Surrogate-model predictions

La2O3 [P-3m1], +1 state of Pd_int, hexagonal
functional: surrogate HSE06
rate-limiting migration barrier: 0.83 eV

zinc-blende AlAs, Pd_int(+2)
functional: ML-estimated r2SCAN
migration enthalpy: 0.76 eV

Y2O3 [Ia-3], Ti interstitial, q = +1, bixbyite
functional: ML-r2SCAN
migration barrier: 1.83 eV

InP [F-43m], W_i carrying total charge +1, zinc-blende
functional: estimated r2SCAN
migration enthalpy: 1.07 eV

TaN [P-6m2], K(N) diffusing via V(N), WC-type
functional: surrogate r2SCAN
migration barrier: 4.57 eV

GeO2 [P3121], Se_O–V_O complex in charge state 0, α-quartz
functional: ML-estimated r2SCAN
long-range migration barrier: 3.47 eV

ZnSe [F-43m], Mn migration by the vacancy mechanism, zinc-blende, on Zn's site, paired with a vacancy of Zn, charge -3
functional: ML-predicted r2SCAN
migration barrier: 1.39 eV

TiO2, Y_Ti + V_Ti complex with charge -5, rutile
functional: ML-r2SCAN
long-range migration barrier: 1.96 eV

α-Al2O3, N(i) in the -1 charge state
functional: ML-r2SCAN
rate-limiting migration barrier: 1.75 eV

SiC [P63mc], mobile interstitial Ti, q = +4, 4H
functional: ML-r2SCAN
migration barrier: 2.33 eV

CoSi2 [Fm-3m], vacancy-assisted Li on Si sites (with V_Si), fluorite-type
functional: ML-predicted r2SCAN
long-range migration barrier: 1.64 eV

SiGe, ordered as zinc blende (the real alloy is random), Al interstitial in charge state 0
functional: ML-r2SCAN
migration barrier: 1.37 eV

BAs [F-43m], Ta(B) diffusing via V(B) in charge state -2, zinc-blende
functional: estimated r2SCAN
migration barrier: 3.45 eV

Ge [Fd-3m], +3 state of interstitial Ga, diamond-cubic
functional: ML-estimated HSE06
kinetic barrier to long-range diffusion: 0.86 eV

wurtzite AlN, interstitial Co atom carrying total charge +2
functional: ML-HSE06
rate-limiting migration barrier: 1.64 eV

zinc-blende ZnS, vacancy-assisted Y on Zn sites (with V_Zn) in the -1 charge state
functional: estimated r2SCAN
hopping barrier for long-range diffusion: 1.63 eV

CaF2, 0 state of Si on Ca moving with a neighbouring V_Ca, fluorite-type
functional: ML-r2SCAN
migration barrier: 1.97 eV

SiO2, diffusing Sb interstitials carrying total charge +1, α-quartz
functional: ML-estimated HSE06
migration barrier: 0.61 eV

GaAs [F-43m], vacancy-mediated P diffusion, zinc-blende, on Ga's site, paired with a vacancy of Ga, charge -1
functional: surrogate r2SCAN
long-range migration barrier: 2.62 eV

CdTe, interstitial Cr atoms carrying total charge +2, zinc-blende
functional: surrogate HSE06
migration barrier: 0.66 eV

SrTiO3 [I4/mcm], diffusing P interstitials in the +1 charge state, tetragonal
functional: ML-r2SCAN
migration energy: 1.24 eV

Sc2O3 [Ia-3], Li_Sc–V_Sc pair with charge -5, bixbyite
functional: ML-HSE06
hopping barrier for long-range diffusion: 1.84 eV

HfZrO4, Fe on interstitial sites, q = 0, ordered ferroelectric
functional: ML-estimated HSE06
rate-limiting migration barrier: 1.56 eV

InGaZnO4, W atom at an interstitial site with charge +2, ordered crystalline
functional: ML-r2SCAN
energy barrier for diffusion (excluding formation): 1.22 eV